These calculated values have been blurred a little, so none is exact

approximate HSE06 gives the nearest-neighbour configuration of the Mn_i defect and the Au-on-Si substitution in diamond cubic Si a neutral-state association energy of 1.7 eV.
approximate HSE06 gives Al substituting for Zn and substitutional Cu on the Zn site on neighbouring sites in wurtzite ZnO a complex binding energy for total charge +1 of 0.48 eV.
approximate HSE06 gives the Mn-on-Ga substitution directly beside interstitial Be in alpha-GaN a binding energy (positive if they attract) (between neutral defects) of 2.78 eV.
approximate HSE06 predicts that a vacancy on the silicon site paired with an O_i interstitial in beta-Si3N4 (remark: v_Si–O_i can rearrange into a lower defect; v_Si can rearrange into a lower defect) has a stabilization energy of the pair in v_Si(-2) + O_i(-1) → v_Si–O_i(-3) of 0.76 eV.
approximate HSE06 predicts that Mg occupying one Ti site immediately neighbouring Nb on the Ti sublattice in anatase TiO2 (remark: the host may rearrange around Mg_Ti–Nb_Ti(+2); the host may rearrange around Mg_Ti(+1)) has a fixed-charge binding energy (q = +2) of -0.31 eV.
approximate DFT-HSE06 predicts that a defect pair of vanadium on the Si site and F on the C site in 4H-SiC [No. 186] has an E_bind ((F(C)–vanadium(Si))^{3+} formed from F(C)^{3+} + vanadium(Si)^{0}, energy released on pairing) of 0.81 eV.
approximate HSE06 predicts that Al on Si's site next to As on Si's site in α-quartz SiO2 has a binding energy (positive if they attract) (Fermi level at mid-gap) of 1.5 eV.
approximate HSE06 gives a complex of Cl on the O site and a H atom at an interstitial site in baddeleyite (ZrO2) (remark: the host may rearrange around Cl_O(+3)) a binding energy (positive if they attract) (Cl_O(+3) + H_i(+1) → Cl_O–H_i(+4)) of -0.23 eV.
approximate HSE06 predicts that a complex of Si substituting for Hf and a H interstitial in monoclinic HfO2 [P21/c] has a charge-conserving binding energy for Si_Hf(0) + H_i(-1) → Si_Hf–H_i(-1) of 2.06 eV.
approximate HSE06 predicts that a vacancy on the germanium site beside a B_Ge substitution in diamond-cubic Ge [Fd-3m] has a neutral-state association energy of -0.05 eV.
approximate HSE06 gives the Cl_S-Cl_S complex in 2H-MoS2 a binding energy when E_F lies at mid-gap of 0.24 eV.
approximate HSE06 gives the N_P-O_P complex in cubic InP [F-43m] a fixed-charge binding energy (q = +1) of 0.52 eV.
approximate HSE06 gives a vacancy on the Se site beside In replacing a Zn atom in zinc-blende ZnSe [F-43m] a pair binding energy for a Fermi level at the valence band's top of -1.16 eV.
approximate HSE06 predicts that a complex of Mg on the Sc sublattice and a single O vacancy at nearest-neighbour separation in cubic Sc2O3 [Ia-3] has a binding energy (positive if they attract) (Mg_Sc(-1) + v_O(0) → Mg_Sc–v_O(-1)) of 0.35 eV.
approximate HSE06 gives Al on Ga's site next to In on Ga's site in monoclinic Ga2O3 a fixed-charge binding energy (q = 0) of -0.14 eV.
approximate HSE06 predicts that a nearest-neighbor pair of N on the S site and N on the S site in bulk 2H-WS2 has a neutral complex dissociation energy of 0.15 eV.